Machine-learning estimates, not calculations

| Crystal | Functional | Remark | Work per unit area to separate the interface into two free surfaces [J/m^2] |
|---|---|---|---|
| film of Mg<sub>2</sub>GeO<sub>4</sub>(110) (Fd-3m) on CaZrO<sub>3</sub>(100) (Pnma) | ML-predicted r2SCAN+rVV10 | - | 3.25 |
| Cc Cu2SiS3(010) on R-3m Bi2GeTe4(0001) | ML-predicted r2SCAN+rVV10 | - | 0.26 |
| film of Pt(100) (Fm-3m) on GeTe(110) (Fm-3m) | ML-predicted r2SCAN+rVV10 | this method failed a lab check: work of separation | 2.71 |
| P63mc CdS(11-20) on Fm-3m Cs2PtCl6(110) | ML-predicted r2SCAN+rVV10 | - | 0.18 |
| Fm-3m LaH2(110) on Pnma Sr3GeO(100) | ML-predicted r2SCAN+rVV10 | this method failed a lab check: work of separation | 1.12 |
| film of NiAl(111) (Pm-3m) on LaMg<sub>2</sub>(111) (Fd-3m) | ML-predicted r2SCAN+rVV10 | - | 3.05 |
| P-6m2 NbN(10-11) on Fm-3m Au(100) | ML-predicted r2SCAN+rVV10 | - | 3.38 |
| film of TmTl(110) (Pm-3m) on SiTe<sub>2</sub>(0001) (P-3m1) | ML-predicted r2SCAN+rVV10 | - | 1.6 |
| Fd-3m ZrW2(110) on Fm-3m ScB12(110) | ML-predicted r2SCAN+rVV10 | - | 6.69 |
| Pm-3m MgAu(111) on I4/mmm TiAl3(001) | ML-predicted r2SCAN+rVV10 | - | 2.68 |
| film of NdSb(100) (Fm-3m) on As(0001) (R-3m) | ML-predicted r2SCAN+rVV10 | - | 0.53 |
| film of CoGa<sub>3</sub>(001) (P4<sub>2</sub>/mnm) on Cs(100) (Im-3m) | ML-predicted r2SCAN+rVV10 | - | 1.25 |